Rough figures, taken from calculations and perturbed at random

With approximate HSE06, we obtain for substitutional Al on the Hf sublattice next to a Ta atom occupying a Hf site in polar orthorhombic HfO2 (remark: some electrons of Al_Hf–Ta_Hf(-5) may be the host's own; Al_Hf–Ta_Hf(-5) may not be converged; some electrons of Al_Hf–Ta_Hf(-6) may be the host's own; Al_Hf–Ta_Hf(-6) may not be converged) a transition level above valence band (-5/-6) of 5.31 eV.